- Hf$_{3}$N$_{8}$PuZr$_{2}$ (10$\bar{1}$1) [No. 164]: ML-r2SCAN surface energy 1.7 J/m2
- TiC(100)/single-layer antimonene: ML-r²SCAN+rVV10 with HSE06 band edges (remark: this method failed a lab check) electron barrier 0.9 eV
- amorphous SiO2/HfO2 with an oxide layer of 75% Y and 25% Mg: ML-r2SCAN (remark: a learned potential made the glass; this method failed a lab check; the HfO2 is largely crystalline) threshold shift -0.39 V
- H$_{5}$O$_{6}$P$_{2}$Rb [No. 15]: ML-HSE06 estimated band gap 7.9 eV
- amorphous Si71Cr24Al5 oxide: ML-r²SCAN+rVV10 (remark: a learned potential made the glass) formation energy -2.8 eV/atom
- junction between NaNbO$_{3}$ and Ba$_{x}$Sr$_{1-x}$GeO$_{3}$ (x = 0.5) on CaZr$_{0.75}$Ti$_{0.25}$O$_{3}$(001): an ML model of a dielectric-dependent hybrid + spin-orbit coupling (remark: this method failed a lab check) hole barrier from the first layer into the second -0.3 eV
- bcc W, As as a dilute alloying solute: ML-r2SCAN heat of solution from its element 1.9 eV
- La0.5Y0.5Al0.75In0.25O3/K0.5Ag0.5TaO3 on BiScO3(001): an ML model of a dielectric-dependent hybrid + spin-orbit coupling (remark: this method failed a lab check) hole barrier from the first layer into the second -0.4 eV